{"compound": "ordered Sc5Ge1.5Si1.5", "space_group": "Fmm2, orthorhombic", "method": "ML-r²SCAN", "E [GPa]": 161}
{"compound": "Ta5Sn", "space_group": "Cmmm, orthorhombic", "method": "ML-r²SCAN", "E [GPa]": 184}
{"compound": "Sr4Ga3Ge", "space_group": "Pmm2", "method": "ML-GGA-PBEsol", "E [GPa]": 56}
{"compound": "Sr7Ga(BO3)6", "space_group": "R-3", "method": "ML-r²SCAN", "E [GPa]": 98}
{"compound": "Ta3Cu15NiPt5", "space_group": "P2/m, monoclinic", "method": "ML-r²SCAN", "E [GPa]": 194}
{"compound": "Fe2Sn4GeIr2", "space_group": "P4_2/mmc, tetragonal", "method": "ML-r²SCAN", "E [GPa]": 136}
{"compound": "Cs2AgYH6", "space_group": "Fm-3m, cubic", "method": "ML-r²SCAN", "E [GPa]": 43}
{"compound": "AsFe14Rh", "space_group": "Cmmm, orthorhombic", "method": "ML-r²SCAN", "E [GPa]": 170}
{"compound": "TiNi12Si6", "space_group": "R-3m", "method": "ML-r²SCAN", "E [GPa]": 175}
{"compound": "La5Ta8V6N19", "space_group": "Cmc2_1, orthorhombic", "method": "ML-r²SCAN", "E [GPa]": 363}
{"compound": "Y3VCo8", "space_group": "R3m, rhombohedral", "method": "ML-r²SCAN", "E [GPa]": 61}
{"compound": "Pb3GeS4", "space_group": "R-3m", "method": "ML-r²SCAN", "E [GPa]": 77}
{"compound": "La2In4Cu2Pt5Rh", "space_group": "P1", "method": "ML-r²SCAN", "E [GPa]": 84}
{"compound": "U2AlNi7Ru56", "space_group": "I4/mmm, tetragonal", "method": "ML-r²SCAN", "E [GPa]": 404}
{"compound": "Li2SnNiS3", "space_group": "R3m, rhombohedral", "method": "ML-r²SCAN", "E [GPa]": 67}
{"compound": "Zr7WB16", "space_group": "R-3m, rhombohedral", "method": "ML-r²SCAN", "E [GPa]": 528}
{"compound": "ErVNi4", "space_group": "F-43m, cubic", "method": "ML-r²SCAN", "E [GPa]": 187}
{"compound": "KHfAsTe", "space_group": "Pmmn, orthorhombic", "method": "ML-r²SCAN", "E [GPa]": 60}
{"compound": "Ra2S", "space_group": "Fdd2, orthorhombic", "method": "ML-r²SCAN", "E [GPa]": 19}
{"compound": "ZnPdAl", "space_group": "P6_3/mmc, hexagonal", "method": "ML-r²SCAN", "E [GPa]": 121}
{"compound": "BaCu3Pd", "space_group": "I4mm, tetragonal", "method": "ML-GGA-PBEsol", "E [GPa]": 60}
{"compound": "Na5Ca10Br2I2F21", "space_group": "C2, monoclinic", "method": "ML-GGA-PBEsol", "E [GPa]": 55}
{"compound": "ordered Sr0.5Ca0.5As", "space_group": "P-62m, hexagonal", "method": "ML-r2SCAN+rVV10", "E [GPa]": 74}
{"compound": "In2Zr5N3", "space_group": "R-3m, rhombohedral", "method": "ML-r²SCAN", "E [GPa]": 244}